# Machine-learning estimates (not calculations)

ML-DFT-r2SCAN predicts that crystalline LaAu on amorphous Al2O3 with 7 O/nm² between them (remark: a learned potential made the glass; this method failed a lab check) has an effective gate work function φm,eff of 3.74 eV.

ML-DFT-r2SCAN gives Ir3Pd on top of a-ZrO2 (remark: a learned potential made the glass; this method failed a lab check) an effective gate work function φm,eff of 4.80 eV.

ML-DFT-r2SCAN predicts that WPd on top of a-Al2O3 (remark: a learned potential made the glass; this method failed a lab check) has an effective gate work function φm,eff of 4.57 eV.

ML-DFT-r2SCAN gives crystalline Pt3Tc on amorphous HfO2 (remark: a learned potential made the glass; this method failed a lab check) an effective gate work function φm,eff of 5.02 eV.

ML-DFT-r2SCAN predicts that OsW on top of a-HfO2 (remark: a learned potential made the glass; this method failed a lab check) has an effective gate work function φm,eff of 4.10 eV.

ML-DFT-r2SCAN gives Au3Cu on top of a-HfO2 (remark: a learned potential made the glass; this method failed a lab check) an effective gate work function φm,eff of 4.61 eV.

ML-DFT-r2SCAN gives crystalline W3Ti on top of a-HfO2 (remark: a learned potential made the glass; this method failed a lab check) an effective gate work function φm,eff of 3.87 eV.

ML-DFT-r2SCAN gives AlLu on top of a-ZrO2, with 4.5 interfacial O atoms per nm² (remark: a learned potential made the glass; this method failed a lab check) an effective gate work function φm,eff of 3.50 eV.